Surrogate-model predictions

cubic CoSi2 [Fm-3m, cubic], diffusion of the W_Si-V_Si complex, fluorite-type by ML-estimated r²SCAN → migration barrier 2.25 eV
cubic CdTe [F-43m, cubic], interstitial Ti diffusion, zinc-blende, charge state +2 by ML-predicted r²SCAN → migration barrier 1.03 eV
cubic Ir [Fm-3m, cubic], diffusion of the Lu_Ir-V_Ir complex, fcc by estimated r²SCAN → migration barrier 2.7 eV
cubic InP [F-43m, cubic], interstitial W diffusion, zinc-blende, charge state +1 by estimated HSE → migration barrier 1.18 eV
cubic Sc2O3 [Ia-3, cubic], interstitial W diffusion, bixbyite, charge state +4 by ML-estimated r²SCAN → migration barrier 2.29 eV
ZrO2 [P42/nmc], He migration by the interstitial mechanism, tetragonal, charge 0 by ML-estimated r²SCAN → migration barrier 1.29 eV
hexagonal SiC [P63mc, hexagonal], diffusion of the O_Si-V_Si complex, 4H, charge state -2 by surrogate HSE → migration barrier 6.28 eV
AlAs [F-43m], Cu migration by the interstitial mechanism, zinc-blende, charge 0 by surrogate r²SCAN → migration barrier 0.42 eV
cubic ZnS [F-43m, cubic], interstitial N diffusion, zinc-blende, charge state 0 by surrogate HSE → migration barrier 1.57 eV
cubic GaAs [F-43m, cubic], interstitial Ta diffusion, zinc-blende, charge state 0 by ML-r²SCAN → migration barrier 1.6 eV
GaN [P63mc], Zr migration by the interstitial mechanism, wurtzite, charge +3 by ML-HSE → migration barrier 1.72 eV
hexagonal WS2 [P63/mmc, hexagonal], interstitial As diffusion, bulk 2H, charge state +1 by estimated r²SCAN → migration barrier 0.91 eV
rhombohedral YOF [R-3m, rhombohedral], diffusion of the Ta_Y-V_Y complex, rhombohedral, charge state -1 by ML-predicted HSE → migration barrier 3.41 eV
HfO2 [Pca21], Br migration by the vacancy mechanism, polar orthorhombic, on O's site, paired with a vacancy of O, charge +1 by ML-r²SCAN → migration barrier 2.82 eV
Ga2O3 [C2/m], vanadium migration by the interstitial mechanism, β-phase, charge +1 by ML-r²SCAN → migration barrier 0.71 eV
cubic NiSi2 [Fm-3m, cubic], diffusion of the Fe_Si-V_Si complex, fluorite-type by ML-predicted r²SCAN → migration barrier 1.81 eV
trigonal SiO2 [P3221, trigonal], interstitial N diffusion, α-quartz, charge state +3 by ML-predicted r²SCAN → migration barrier 1.22 eV
cubic ZnSe [F-43m, cubic], diffusion of the Zr_Zn-V_Zn complex, zinc-blende, charge state 0 by ML-predicted HSE → migration barrier 1.66 eV
cubic C [Fd-3m, cubic], interstitial Cr diffusion, diamond-cubic, charge state +1 by estimated r²SCAN → migration barrier 2.13 eV
cubic Si [Fd-3m, cubic], interstitial Zr diffusion, diamond-cubic, charge state +1 by ML-predicted r²SCAN → migration barrier 2.33 eV
orthorhombic YF3 [Pnma, orthorhombic], interstitial S diffusion, orthorhombic, charge state 0 by estimated r²SCAN → migration barrier 0.67 eV
hexagonal TaN [P-6m2, hexagonal], diffusion of the Re_N-V_N complex, WC-type by estimated r²SCAN → migration barrier 4.77 eV
tetragonal HfSiO4 [I41/amd, tetragonal], diffusion of the Se_O-V_O complex, zircon-type, charge state +2 by surrogate r²SCAN → migration barrier 3.03 eV
tetragonal ZrSiO4 [I41/amd, tetragonal], interstitial Sn diffusion, zircon-type, charge state 0 by estimated HSE → migration barrier 0.39 eV
tetragonal TiO2 [P42/mnm, tetragonal], interstitial Mn diffusion, rutile, charge state +2 by estimated r²SCAN → migration barrier 0.67 eV
monoclinic InGaZnO4 [P2/m, monoclinic], interstitial H diffusion, ordered crystalline, charge state -1 by ML-estimated HSE → migration barrier 0.96 eV
monoclinic Al2O3 [C2/m, monoclinic], interstitial Fe diffusion, θ-phase, charge state +2 by estimated r²SCAN → migration barrier 0.57 eV
hexagonal AlN [P63mc, hexagonal], diffusion of the P_N-V_N complex, wurtzite, charge state -1 by surrogate r²SCAN → migration barrier 4.93 eV
cubic ZnTe [F-43m, cubic], interstitial W diffusion, zinc-blende, charge state 0 by estimated r²SCAN → migration barrier 0.83 eV
tetragonal GeO2 [P42/mnm, tetragonal], interstitial P diffusion, rutile, charge state +1 by ML-r²SCAN → migration barrier 1.41 eV
Ag [Fm-3m], Sr migration by the vacancy mechanism, fcc, on Ag's site, paired with a vacancy of Ag by ML-estimated r²SCAN → migration barrier 1.25 eV
tetragonal SnO [P4/nmm, tetragonal], interstitial Ge diffusion, tetragonal, charge state 0 by estimated r²SCAN → migration barrier 0.74 eV